crystal & space group & system & functional & remark & result \\
\hline
Ag2PtMoTe6 & P3 & (10-11) surface & ML-RPBE & - & E$_{ad}$ of N using RPBE 1.45 eV \\
rhombohedral ZnMg$_6$Te$_7$ & R3 & - & ML-r2SCAN & - & ion-clamped dielectric constant (r²SCAN) 5.26 \\
glassy Al$_{38}$Sb$_{26}$Se$_{36}$ (at.%) & - & - & ML-r²SCAN+rVV10 & a learned potential made the glass & formation energy -0.53 eV/atom \\
rhombohedral Sr$_2$GeO$_4$ & R-3 & temperature: 300 & ML-r2SCAN & - & κ$_L$ (avg., isotopically pure, 300 K, r2SCAN-BTE) 1.98 W/(m·K) \\
orthorhombic SrIn$_2$AsP & Pnma & evaluated at temperature T = 300 K & ML-r²SCAN+rVV10 & - & lattice thermal conductivity without isotope scattering 3.2 W/(m·K) \\
orthorhombic Sc$_7$Ge$_2$Se$_2$ & Imm2 & - & ML-r2SCAN & - & estimated band gap 0.00 eV \\
(-211) triclinic Ca$_2$CoSi$_2$O$_7$ surface & P-1 & - & ML-r2SCAN & - & surface energy 0.88 J m-2 \\
Pm-3m HoHg(100) on P63/mmc AgAlO2(10-10) & - & - & ML-r²SCAN+rVV10 with HSE06 band edges & this method failed a lab check; 4f levels left out & n-type Schottky barrier 0.62 eV \\